Machine-learning estimates, not calculations

1. bcc Ta(111) grown on trigonal SiO2(10-10): ML-r2SCAN+rVV10 (remark: this method failed a lab check: work of separation) work of separation 3.14 J/m²
2. tetragonal Ti5Te4(100) grown on trigonal CaSb2O6(10-11): ML-r2SCAN+rVV10 (remark: this method failed a lab check: work of separation) work of separation 1.31 J/m²
3. hexagonal La(0001) grown on hexagonal Zr(10-10): ML-r2SCAN+rVV10 work of separation 2.58 J/m²
4. P-421c Pd4Se(001) on Pnma Sb2Se3(100): ML-r2SCAN+rVV10 (remark: this method failed a lab check: work of separation) work of separation 1.84 J/m²
5. orthorhombic InS(010) grown on rhombohedral RbHoS2(0001): ML-r2SCAN+rVV10 work of separation 0.3 J/m²
6. cubic PbTe(100) grown on orthorhombic Rb2PtS2(001): ML-r2SCAN+rVV10 work of separation 0.34 J/m²
7. cubic HoTl(111) grown on hexagonal Ta4AlC3(0001): ML-r2SCAN+rVV10 work of separation 3.2 J/m²
8. Rh(111)–Al2SiO5(001) interface: ML-r2SCAN+rVV10 (remark: this method failed a lab check: a work of adhesion's change between two substrates) work of separation 1.05 J/m²